formula; symmetry; system; method; remark; result
trigonal K2Li3AlO4; P31m; -; ML-r2SCAN; -; shear modulus μ 38.8 GPa
HfThTe2F4; P-1; -; ML-r2SCAN; -; conduction-band effective mass 0.72 m0
tetragonal MgZr7NbZn5Au; P4mm; -; ML-r2SCAN; -; formation energy from the elements -0.26 eV/atom
trigonal CeMoF6(2-1-12) surface; P312; from the bulk band edges; ML-HSE06; -; VBM depth below vacuum 6.35 eV
MgIn/InGaAs2(110) interface; -; -; ML-r2SCAN with HSE06 band edges; this method failed a lab check; electron injection barrier -0.09 eV
Hg3Se2Cl2; I213; -; ML-r2SCAN+rVV10; without LO-TO splitting; highest phonon wavenumber at q = 0 (without LO–TO splitting) 230 cm-1
MgAs2S4; P42/mbc; (110) surface; ML-r2SCAN; -; VBM depth below vacuum 5.68 eV
orthorhombic CaEr2Ge4O12; Cmme; -; ML-r2SCAN; -; hole effective mass 3.4 m0